Estimates for ideal, clean interfaces

formula & theory & remark & work of separation [J/m²] \\
\hline
MgB$_{2}$(0001) [P6/mmm] on top of ScRh$_{3}$(111) [Pm-3m] & ML-predicted r2SCAN+rVV10 & - & 5.04 \\
CaGeN$_{2}$(001) [I-42d] on top of HfGeTe$_{4}$(010) [Cmc2$_{1}$] & ML-predicted r2SCAN+rVV10 & - & 0.66 \\
Ca(111) [Fm-3m] on top of HfTe$_{5}$(010) [Cmcm] & ML-predicted r2SCAN+rVV10 & - & 1.89 \\
MoO$_{2}$(010) [P2$_{1}$/c] on top of PtF$_{4}$(100) [Fdd2] & ML-predicted r2SCAN+rVV10 & this method failed a lab check: work of separation & 2.99 \\
ZrNi$_{3}$(10-11) [P6$_{3}$/mmc] on top of ErMg(100) [Pm-3m] & ML-predicted r2SCAN+rVV10 & - & 3.85 \\
C(0001) [P6$_{3}$/mmc] on top of Ca$_{3}$SiO(110) [Pnma] & ML-predicted r2SCAN+rVV10 & this method failed a lab check: work of separation & 0.63 \\
YPt$_{2}$(110) [Fd-3m] on top of Rh(110) [Fm-3m] & ML-predicted r2SCAN+rVV10 & - & 4.64 \\
YSi$_{2}$(001) [I4$_{1}$/amd] on top of WS$_{2}$(0001) [P6$_{3}$/mmc] & ML-predicted r2SCAN+rVV10 & this method failed a lab check: work of separation & 0.34 \\
P-6m2 WC(10-10) on P6/mmm ScB2(10-11) & ML-predicted r2SCAN+rVV10 & - & 4 \\
NiFe$_{2}$O$_{4}$(100) [Imma] [spinel (110)] on top of MgAl$_{2}$O$_{4}$(110) [Fd-3m] & ML-predicted r2SCAN+rVV10 & - & 4.58 \\
NaCl(100) [Fm-3m] on top of BeTe(100) [F-43m] & ML-predicted r2SCAN+rVV10 & - & 0.52 \\
Pm-3n Mo3Si(111) on P63/mmc Al5C3N(0001) & ML-predicted r2SCAN+rVV10 & this method failed a lab check: work of separation & 2.8 \\
La$_{4}$Ti$_{3}$O$_{12}$(0001) [R-3] on top of AlInN$_{2}$(010) [Pmc2$_{1}$] [wurtzite (10-10)] & ML-predicted r2SCAN+rVV10 & - & 1.3 \\
TaNi$_{3}$(100) [Pmmn] on top of YVO$_{4}$(110) [I4$_{1}$/amd] & ML-predicted r2SCAN+rVV10 & this method failed a lab check: work of separation & 1.55 \\
Fm-3m Cu(111) on Cmcm AgCuS(001) & ML-predicted r2SCAN+rVV10 & this method failed a lab check: work of separation & 2.13 \\
I4/mmm Pt2Si(100) on P-1 Nb2Se9(001) & ML-predicted r2SCAN+rVV10 & this method failed a lab check: work of separation & 1.04 \\